Neural-network predictions for materials that may not exist (not calculations)

Compound, Symmetry, Case, Theory, Remark, Result
Ta18.83Al9.42La3.25Ga0.97O67.53 glass, -, -, an ML model of a learned potential, -, mass density (ρ) 6.08 g/cm³
Mo11CoHf6O48, "P-1, No. 2", -, ML-HSE, -, predicted electronic band gap 2.44 eV
kotoite-type Ni3B2O6, -, "migration of the Ni vacancy, ion charge: 2, path: the easiest", ML-r2SCAN+U on a learned potential's paths, -, diffusion energy barrier 1.74 eV
SnRh4V4Sb3, "P-43m, No. 215", "neutral vacancy on the Sb sublattice, Sb-rich", ML-r²SCAN, -, formation energy 4.15 eV
fcc Cu(100)/chalcopyrite CuAlTe2(110) interface, -, -, ML-r2SCAN+rVV10 with HSE06 band edges, this method failed a lab check, Schottky barrier to the conduction band 1.27 eV
Hf(0001) deposited on Y-terminated YB2(0001), -, -, ML-r2SCAN+rVV10, this method failed a lab check, ideal work of separation (W_sep) 3.00 J m-2
Fe(110) deposited on Sn-terminated CaSnO3(010), -, -, ML-r2SCAN+rVV10, this method failed a lab check, ideal work of separation (W_sep) 2.58 J m-2
Ba6Sr2Ca, P-6m2, -, ML-r²SCAN, -, predicted electronic band gap 0.00 eV
2L-HfNCl, -, -, ML-r2SCAN+rVV10, this method failed a lab check, interfacial work of separation 0.251 J m-2
Ag8Ca2B7P7, "R3m, No. 160", -, ML-HSE, -, predicted electronic band gap 0.40 eV
Fr3InP2, Ibam, -, ML-r2SCAN+rVV10, -, predicted electronic band gap 0.75 eV
β-Al0.5In0.25Ga1.25O3/β-Al1.5In0.5O3 on β-In0.25Ga1.75O3(001), -, -, an ML model of a dielectric-dependent hybrid + spin-orbit coupling, this method failed a lab check, CBM of the second layer relative to the first layer 0.62 eV
Al5YN6, "C2/m, No. 12", at 300 K, ML-r²SCAN, -, lattice thermal conductivity κ_pure of isotopically pure material 8.5 W/m-K
Ca2HgCdS4, R-3m, -, ML-r2SCAN and r2SCAN+rVV10, -, electronic dielectric constant 6.02
"amorphous Se-Sb-S (18 at.% Sb and 15 at.% S, balance Se)", -, -, ML-r2SCAN+rVV10, a learned potential made the glass, formation energy -0.01 eV atom⁻¹
Sr2Li3Ga3SnF18, P-1, -, ML-r²SCAN, -, electron effective mass m* 1.50 m₀